Surrogate-model predictions

Calculations on Li2Te(110) with a BP(110) overlayer with ML-predicted r2SCAN+rVV10 yield an interface separation energy of 0.84 J m⁻². With ML-predicted r2SCAN+rVV10, we obtain for Cu(100) with a Be(10-10) overlayer an interface separation energy of 3.48 J m⁻². Calculations on Cmcm ScSi(010) on P213 PdGa(110) with ML-predicted r2SCAN+rVV10 yield an interface separation energy of 2.82 J m⁻². Calculations on TbHg(111) with a Ni3N(0001) overlayer with ML-predicted r2SCAN+rVV10 yield an interface separation energy of 3.59 J m⁻². With ML-predicted r2SCAN+rVV10, we obtain for MgBe2N2(0001) with a Co2AlSi2(0001) overlayer (remark: this method failed a lab check: work of separation) an interface separation energy of 0.74 J m⁻². With ML-predicted r2SCAN+rVV10, we obtain for Ba2PCl(10-14) with a HgCdTe2(001) [zincblende (100)] overlayer an interface separation energy of 0.68 J m⁻². With ML-predicted r2SCAN+rVV10, we obtain for c-BN(110) with a RuSi(100) overlayer an interface separation energy of 1.36 J m⁻². Calculations on AgMg(110) on ScPO4(100) (zircon structure) with ML-predicted r2SCAN+rVV10 (remark: this method failed a lab check: a work of adhesion's change between two substrates) yield a work of interfacial separation per unit area of 0.78 J m⁻². Calculations on Pnma Ni3B(010) on Pm-3m NdHg(100) with ML-predicted r2SCAN+rVV10 yield an interface separation energy of 3.74 J m⁻². With ML-predicted r2SCAN+rVV10, we obtain for monoclinic MoO2(010) with an AuSn(0001) overlayer an interface separation energy of 0.77 J m⁻². With ML-predicted r2SCAN+rVV10, we obtain for Hf3AlN(001) with a HfN(100) overlayer an interface separation energy of 2.66 J m⁻². Calculations on SrZnF4(101) with an InSe(0001) [P63/mmc] overlayer with ML-predicted r2SCAN+rVV10 yield an interface separation energy of 0.3 J m⁻². With ML-predicted r2SCAN+rVV10, we obtain for Fd-3m HfMo2(111) on Pnma PtSi(100) an interface separation energy of 4.62 J m⁻². Calculations on Fm-3m Co(110) on F-43m ScNiBi(110) with ML-predicted r2SCAN+rVV10 (remark: this method failed a lab check: work of separation) yield an interface separation energy of 2.86 J m⁻². With ML-predicted r2SCAN+rVV10, we obtain for Pmc21 ScAlN2(110) [wurtzite (10-10)] on F-43m NdPdBi(110) an interface separation energy of 1.87 J m⁻². Calculations on BAsO4(100) with a Ti5Se4(110) overlayer with ML-predicted r2SCAN+rVV10 (remark: this method failed a lab check: work of separation) yield an interface separation energy of 0.66 J m⁻². Calculations on Ti9Se2(100) with a MoP(10-10) overlayer with ML-predicted r2SCAN+rVV10 yield an interface separation energy of 4.28 J m⁻². With ML-predicted r2SCAN+rVV10, we obtain for Tm(0001) with a Fe4N(111) overlayer an interface separation energy of 3.73 J m⁻². With ML-predicted r2SCAN+rVV10, we obtain for InGaN2(010) [wurtzite (10-10)] with a FePt(101) overlayer (remark: this method failed a lab check: work of separation) an interface separation energy of 1.96 J m⁻². Calculations on P63/mmc Hf(0001) on I41/a CaZnF4(001) with ML-predicted r2SCAN+rVV10 (remark: this method failed a lab check: work of separation) yield an interface separation energy of 2.6 J m⁻². With ML-predicted r2SCAN+rVV10, we obtain for TmMg(100) with an AcH2(110) overlayer an interface separation energy of 1.57 J m⁻². With ML-predicted r2SCAN+rVV10, we obtain for TiO2(101) [P42/mnm] with a NbIr3(111) overlayer (remark: this method failed a lab check: work of separation) an interface separation energy of 2.32 J m⁻². With ML-predicted r2SCAN+rVV10, we obtain for Ti5Te4(110) with a Pd(100) overlayer an interface separation energy of 2.48 J m⁻². With ML-predicted r2SCAN+rVV10, we obtain for VH2(110) with an Ag2F(01-11) overlayer an interface separation energy of 2.22 J m⁻². With ML-predicted r2SCAN+rVV10, we obtain for Ga2O3(11−20) (corundum structure) with a V(110) overlayer (remark: this method failed a lab check: a work of adhesion's change between two substrates) a work of interfacial separation per unit area of 4.25 J m⁻². With ML-predicted r2SCAN+rVV10, we obtain for ScPt3(110) with a Ba2Nb5O9(001) overlayer an interface separation energy of 2.04 J m⁻². With ML-predicted r2SCAN+rVV10, we obtain for ScNbO4(010) with a Hf2Ge(112) overlayer (remark: this method failed a lab check: work of separation) an interface separation energy of 1.83 J m⁻². Calculations on I41/amd Sn(100) on P63/mmc BaNiO3(10-10) with ML-predicted r2SCAN+rVV10 (remark: this method failed a lab check: work of separation) yield an interface separation energy of 0.75 J m⁻². With ML-predicted r2SCAN+rVV10, we obtain for Cu2WS4(001) with a Zr(0001) overlayer (remark: this method failed a lab check: work of separation) an interface separation energy of 2.23 J m⁻². With ML-predicted r2SCAN+rVV10, we obtain for NbC(100) with a TiSb2(101) overlayer an interface separation energy of 1.31 J m⁻². Calculations on Co2MnSi(111) with an YGe3(001) overlayer with ML-predicted r2SCAN+rVV10 yield an interface separation energy of 3.74 J m⁻². Calculations on SnO2(101) with a SrTe(100) overlayer with ML-predicted r2SCAN+rVV10 yield an interface separation energy of 1.31 J m⁻².